1. P-3m1 Ni2In3(0001) on Fd-3m Si(110): ML-r2SCAN+rVV10 with HSE06 band edges (remark: this method failed a lab check) Schottky barrier Φ_n 0.62 eV
2. glassy Co0.31Nb0.17B0.52: ML-r²SCAN (remark: a learned potential made the glass) energy of formation -0.19 eV/atom
3. MnNiGe [R3m], (10-11) surface: ML-r²SCAN vacuum work function 4.27 eV
4. orthorhombic ScTi3N4 [Cmmm, orthorhombic]: ML-r2SCAN+rVV10 incompressibility 280 GPa
5. AuCuZn2Sb2 [I-42d], (112) surface: ML-r2SCAN+rVV10 specific surface energy 0.75 J m-2
6. Pt(111) on BaO-ended BaTiO3(001) (cubic perovskite structure): ML-r2SCAN+rVV10 with HSE06 band edges Schottky barrier Φ_n 2.60 eV
7. Nb8Cr8In8S7O49 [Cm]: ML-r²SCAN static k value 15.9
8. cubic KFe4In [F-43m, cubic]: ML-r²SCAN incompressibility 65 GPa